Surrogate-model predictions

Crystal & Functional & Remark & Work of separation (WoS) [J m⁻²] \\
\hline
tetragonal Mo2N(100) with a D0a Cu3Al(001) overlayer & surrogate r²SCAN+rVV10 & - & 2.96 \\
Fm-3m Co(100) on Cmcm Gd3NbO7(010) & surrogate r²SCAN+rVV10 & this method failed a lab check: work of separation & 1.08 \\
rhombohedral KTbS2(10-14) with a cubic YZn(110) overlayer & surrogate r²SCAN+rVV10 & this method failed a lab check: work of separation & 1.32 \\
rhombohedral Y6WO12(01-12) with an orthorhombic NiSi(001) overlayer & surrogate r²SCAN+rVV10 & this method failed a lab check: work of separation & 1.98 \\
monoclinic YTaO4(010) with a cubic RuAl(100) overlayer & surrogate r²SCAN+rVV10 & this method failed a lab check: work of separation & 1.39 \\
cubic ZnS(100) with a tetragonal W2B(001) overlayer & surrogate r²SCAN+rVV10 & this method failed a lab check: work of separation & 3.05 \\
face-centered cubic Pt(111) with a cubic FeCo(110) overlayer & surrogate r²SCAN+rVV10 & - & 4.66 \\
cubic Nb3Pt(100) with a hexagonal Ti(0001) overlayer & surrogate r²SCAN+rVV10 & - & 4.8 \\
α-Ti3AlC2(0001) with a face-centered cubic Rh(111) overlayer & surrogate r²SCAN+rVV10 & - & 6 \\
orthorhombic Ba2ZnBi2(110) with a cubic Cu3Au(110) overlayer & surrogate r²SCAN+rVV10 & this method failed a lab check: work of separation & 1.28 \\
cubic MnS(100) with a cubic CoSi2(110) overlayer & surrogate r²SCAN+rVV10 & this method failed a lab check: work of separation & 1.24 \\
trigonal AlPO4(10-10) with an orthorhombic Fe3Al2Si4(010) overlayer & surrogate r²SCAN+rVV10 & this method failed a lab check: work of separation & 0.98 \\